compound & space group & functional & result \\
\hline
TlCrGeSeS$_{3}$ & P2$_{1}$/m & ML-r2SCAN meta-GGA & total infrared intensity 1858 km/mol \\
RbI (rubidium iodide) & Fm-3m & ML-r2SCAN+rVV10 & mean phonon frequency 66 cm-1 \\